Crystal; Space group; Theory; Theoretical density [g/cc]
Ta26Be32I2N4NiO2; P-1, No. 2; ML-r2SCAN+rVV10; 11
SnOI2; Immm, No. 71; ML-r2SCAN+rVV10; 5.5
FeRhS2; P-4m2, No. 115; ML-r2SCAN+rVV10; 5.2
Ca3Cu3Sn2; Cmcm; ML-DFT (r2SCAN); 4.9
Nb3GaMo6; P2/m, No. 10; ML-DFT (r2SCAN); 10
Li2HgGeTe4; P21, No. 4; ML-DFT (r2SCAN); 5.3
Fe53Bi; R32; ML-DFT (r2SCAN); 7.9
CsLuCu6Se8; R-3m, No. 166; ML-hybrid DFT (HSE06); 5.8
CuFe8(BI4)7I4; P1, No. 1; ML-DFT (r2SCAN); 4.4
Al3AsS3; P3m1, No. 156; ML-r2SCAN+rVV10; 2.7
In3Te2O2; C2/m; ML-DFT (r2SCAN); 6.5
Zn2Co3Ir3; Pm, No. 6; ML-DFT (r2SCAN); 14